Approximate values from a learned model for materials that may not exist (not calculations).

ML-r2SCAN meta-GGA predicts that InBi/InGaAs2(110) has an interfacial energy of 0.44 J/m^2.
ML-r2SCAN meta-GGA gives VPd3 on AlGaN2(000-1) an interfacial energy of 1.59 J/m^2.
ML-r2SCAN meta-GGA predicts that Mo/4H-SiC(0001) has an interfacial energy of 1.86 J/m^2.
ML-r2SCAN meta-GGA predicts that Sc2Pt/Si(111), with interfacial Sr has an interfacial energy of 0.03 J/m^2.
ML-r2SCAN meta-GGA predicts that Nb on β-Ga2O3(001) has an interfacial energy of -1.23 J/m^2.
ML-r2SCAN meta-GGA predicts that Sc5Pb3 on AlGaSb2(110) has an interfacial energy of -0.31 J/m^2.
ML-r2SCAN meta-GGA predicts that Rh2Si/GaAs(110) has an interfacial energy of 0.94 J/m^2.
ML-r2SCAN meta-GGA predicts that La3S4/InP(100) has an interfacial energy of 0.45 J/m^2.
ML-r2SCAN meta-GGA gives ZrPt3 on AlN(0001) an interfacial energy of 1.95 J/m^2.
ML-r2SCAN meta-GGA gives IrGa/c-BN(110) an interfacial energy of 3.37 J/m^2.
ML-r2SCAN meta-GGA gives PtSi/c-BN(110) an interfacial energy of 3.52 J/m^2.
ML-r2SCAN meta-GGA predicts that Ti2Pd3/3C-SiC(100) has an interfacial energy of 1.22 J/m^2.
ML-r2SCAN meta-GGA predicts that TaPt2/GaAs(100) has an interfacial energy of 1.18 J/m^2.
ML-r2SCAN meta-GGA gives V3Pt/3C-SiC(110) an interfacial energy of 2.10 J/m^2.
ML-r2SCAN meta-GGA predicts that VPt2/ZnO(000-1) has an interfacial energy of 0.83 J/m^2.
ML-r2SCAN meta-GGA gives PtIn2/ZnTe(001) an interfacial energy of 0.78 J/m^2.
ML-r2SCAN meta-GGA predicts that YS/Si(100), with interfacial Ge has an interfacial energy of 0.69 J/m^2.
ML-r2SCAN meta-GGA predicts that TiB2 on GaN(0001) has an interfacial energy of 0.95 J/m^2.
ML-r2SCAN meta-GGA predicts that RhGe/AlP(110) has an interfacial energy of 0.97 J/m^2.
ML-r2SCAN meta-GGA gives CoPt/Ge(111) an interfacial energy of 0.05 J/m^2.
ML-r2SCAN meta-GGA gives Sc3In on Ge(111) an interfacial energy of -1.38 J/m^2.
ML-r2SCAN meta-GGA predicts that Hf3Si2 on 3C-SiC(110) has an interfacial energy of 2.12 J/m^2.
ML-r2SCAN meta-GGA predicts that VB2/In2AsP(001) has an interfacial energy of 1.61 J/m^2.
ML-r2SCAN meta-GGA gives YCu2/Ga2AsP(110) an interfacial energy of -0.80 J/m^2.
ML-r2SCAN meta-GGA predicts that W2B/BAs(001) has an interfacial energy of 2.15 J/m^2.
ML-r2SCAN meta-GGA gives YSe/AlGaSb2(110) an interfacial energy of 0.08 J/m^2.
ML-r2SCAN meta-GGA gives V3Si/α-Ga2O3(11-20) an interfacial energy of -1.77 J/m^2.
ML-r2SCAN meta-GGA predicts that AuPb3/CdZnTe2(110) has an interfacial energy of 0.34 J/m^2.
ML-r2SCAN meta-GGA predicts that Nb3Sn/BAs(001) has an interfacial energy of 0.81 J/m^2.
ML-r2SCAN meta-GGA gives RhO2 on CdZnTe2(001) an interfacial energy of -0.84 J/m^2.
ML-r2SCAN meta-GGA predicts that CaBi2 on Si(110) has an interfacial energy of 0.51 J/m^2.
ML-r2SCAN meta-GGA predicts that Ti3SiC2/CdSe(0001) has an interfacial energy of -1.71 J/m^2.